- Mg<sub>6</sub>CdHgTe<sub>8</sub> [P-1, #2]: ML-G0W0 with spin-orbit coupling estimated band gap 2.68 eV
- Ge<sub>2</sub>TeS<sub>3</sub>O<sub>12</sub> [P3<sub>1</sub>21, #152]: ML-HSE estimated band gap 4.62 eV
- Na<sub>2</sub>TlSeBr<sub>4</sub>F<sub>4</sub> [P2<sub>1</sub>/c, #14]: ML-HSE estimated band gap 2.03 eV
- La<sub>5</sub>O<sub>4</sub>F<sub>7</sub> [C2, #5]: ML-HSE estimated band gap 6.54 eV
- C<sub>14</sub>H<sub>12</sub>N<sub>4</sub>SnS<sub>2</sub> [Pc, #7]: ML-HSE estimated band gap 3.33 eV
- Ba<sub>2</sub>LuAuO<sub>4</sub> [P4/mmm, #123]: ML-HSE estimated band gap 3.43 eV
- sodium peroxide (Na<sub>2</sub>O<sub>2</sub>) [Cmce, #64]: ML-HSE estimated band gap 4.36 eV
- Mn<sub>7</sub>Nb<sub>2</sub>Re<sub>7</sub>Ge<sub>7</sub>O<sub>12</sub> [P2<sub>1</sub>/m, #11]: ML-HSE estimated band gap 0.48 eV
- NdSi3N9·5H2O [P-1]: ML-HSE (remark: 4f levels left out) estimated band gap 5.80 eV
- RbPuH<sub>2</sub>Br<sub>8</sub> [R-3m, #166]: ML-HSE estimated band gap 1.59 eV
- IrAlPtO6 [P-3]: ML-HSE estimated band gap 0.32 eV
- C<sub>14</sub>H<sub>32</sub>I<sub>4</sub>Pb<sub>2</sub>Zr<sub>2</sub> [P-1, #2]: ML-HSE estimated band gap 3.43 eV
- Ba<sub>2</sub>Ag<sub>2</sub>TeSe<sub>2</sub> [C2/m, #12]: ML-HSE estimated band gap 1.79 eV
- K<sub>2</sub>ZrI<sub>2</sub>Cl<sub>4</sub> [C2/m, #12]: ML-HSE estimated band gap 3.48 eV
- Li<sub>2</sub>Ca<sub>3</sub>Br<sub>8</sub> [R-3m, #166]: ML-G0W0 with spin-orbit coupling estimated band gap 7.45 eV
- Ca<sub>2</sub>ScBr<sub>7</sub> [P2<sub>1</sub>/c, #14]: ML-HSE estimated band gap 4.43 eV